Approximate values from a learned model for known or invented materials (not calculations)

ML-r²SCAN gives SnLi2TeO6 (001) in P2_1/c a surface formation energy of 1.4 J m⁻².
ML-r2SCAN+rVV10 predicts that non-crystalline Se47As32Sb11La10 (remark: a learned potential made the glass) has a dens. of 5.0 g/cm3.
ML-r²SCAN gives the (101) surface of barium copper oxide (BaCu2O3) in Cmmm (from the bulk band edges) an ionization potential (IP) of 4.1 eV.
ML-HSE gives the (100) surface of thallium protactinium tungsten oxide (TlPaWO6) in Cm (from the bulk band edges) an ionization potential (IP) of 6.6 eV.
ML-HSE gives the (0001) surface of potassium lithium rhodium hydride (K2LiRhH6) in P-3m1 (from the bulk band edges) an ionization potential (IP) of 5.0 eV.
ML-r2SCAN+rVV10 gives strontium calcium bromide (Sr2CaBr6) in P4_2/mnm a conduction-band effective mass of 0.4 mₑ.
ML-r2SCAN, from the Fermi surface gives calcium tantalum oxide (CaTa4O8) in Cm a mean free-carrier plasma frequency ω_pl of 1.8 eV.
ML-r2SCAN+rVV10 gives non-crystalline PbO–La2O3 (72.6 mol% PbO, 27.4 mol% La2O3) (remark: a learned potential made the glass) a ΔE_f of -2.3 eV atom⁻¹.